All results below come from a machine-learned surrogate that estimates what the named method would give; none is a calculation or measurement. Some random noise has been added.

In the case of C-ended ζ-Fe2N-type W2C(110) coated with Mo(110), with 7.5 S atoms per square nanometre at the boundary (remark: not checked against measurements), the interfacial work of separation (both surfaces relaxed, impurity retained by the one that binds it more strongly) from ML-r2SCAN is about 0.7 J/m2.
The table lists the ML-HSE06 binding energy of the added interstitial for a cluster of four C substituted next to a vacancy in silicon after capturing an extra Au atom between lattice sites (remark: all defects neutral) as about 3.9 eV.
ML-r2SCAN | the Au(001)/tugarinovite-type MoO2(010) boundary decorated with Mg at an areal density of 9.9 nm^-2 (remark: not checked against measurements) | relaxed interfacial work of separation | 1.8 J/m²
Applied to Al at an interstitial site at the junction of CrGe and Si(111) (remark: an idealized interface), ML-r2SCAN gives the best-site segregation energy (interface minus semiconductor interior) as -2.1 eV.
In this work, the pair binding strength (energy by which the neutral pair lies below its separate neutral constituents) for C at an interstitial site in the first coordination shell of Ba substituting for Si in hafnon, HfSiO4 at the ML-HSE06 level is about 4.40 eV.
ML-HSE06 puts the binding energy (energy released when two neutral defects form a neutral pair) for Ni on the Mg sublattice next to Au on the Mg sublattice in rock-salt MgO at 4.5 eV.
Applied to the nearest-neighbour configuration of the Ba_Ge substitutional defect and a single C interstitial in SiGe, ordered as zinc blende (the real alloy is random), ML-HSE06 gives the binding energy (cost of moving the two defects far apart, all species neutral) as about 1.87 eV.
We report the ML-r2SCAN work of separation after relaxation for Ni(001)/tetragonal zirconia-type HfO2(101) with 1.3e15 atoms/cm² of C between film and substrate (remark: not checked against measurements) as 0.3 J/m2.
The ML-r2SCAN+rVV10 number for the relaxed work of separation of the interface between Ir(111) and K2NiF4-type Sr2TiO4(001) containing Al impurities at 1.0e15 cm⁻² (remark: this method failed a lab check: a work of adhesion's change between two substrates) is about 1.4 J/m2.
The trapping energy (energy released when the neutral cluster binds one more neutral interstitial) obtained with ML-HSE06 for a complex of one vacancy and four Sn on adjoining lattice sites in Ge with interstitial vanadium attached is 2.32 eV.
ML-HSE06 predicts the binding energy (neutral pair relative to its separate neutral parts, positive if bound) for Te at a site normally held by O as a nearest neighbour of Al at a site normally held by Zr in zircon, ZrSiO4 to be 3.31 eV.
The energy of segregation (dopant at the optimal interface site minus dopant in the semiconductor) for the Ti_i defect at the interface of Si(110) with an overlayer of Pd (fcc) (remark: an idealized interface), according to ML-r2SCAN, is -1.98 eV.
